{"compound": "Hf4Rh3Zn", "space_group": "I4/mmm", "method": "ML-r²SCAN", "intraband plasma frequency [eV]": 4.00}
{"compound": "Mg35MnNi8Pd7Si5", "space_group": "Cmmm", "method": "ML-r²SCAN", "intraband plasma frequency [eV]": 3.02}
{"compound": "Ga3In3Mg", "space_group": "R-3", "method": "ML-r²SCAN", "intraband plasma frequency [eV]": 7.08}
{"compound": "Hf6NiZn", "space_group": "Ima2", "method": "ML-r²SCAN", "intraband plasma frequency [eV]": 2.44}
{"compound": "Se8SnTa4", "space_group": "C2/m", "method": "ML-r2SCAN+rVV10", "intraband plasma frequency [eV]": 2.03}
{"compound": "Mg2PtZn", "space_group": "P63/mmc", "method": "ML-r²SCAN", "intraband plasma frequency [eV]": 6.28}
{"compound": "Fe2Sc3Si3", "space_group": "Cmcm", "method": "ML-r²SCAN", "intraband plasma frequency [eV]": 1.86}
{"compound": "PdSb2Ta2VZr6", "space_group": "P3m1", "method": "ML-r²SCAN", "intraband plasma frequency [eV]": 2.26}
{"compound": "Ge2Se3", "space_group": "P-3m1", "method": "ML-r2SCAN+rVV10, from the Fermi surface", "average plasma frequency [eV]": 3.39}
{"compound": "YCuInSi2", "space_group": "I-4m2", "method": "ML-r²SCAN", "intraband plasma frequency [eV]": 4.64}
{"compound": "Mo19N27", "space_group": "P31m", "method": "ML-r²SCAN", "intraband plasma frequency [eV]": 1.62}
{"compound": "Ba3PtSr2", "space_group": "P4mm", "method": "ML-r²SCAN", "intraband plasma frequency [eV]": 2.01}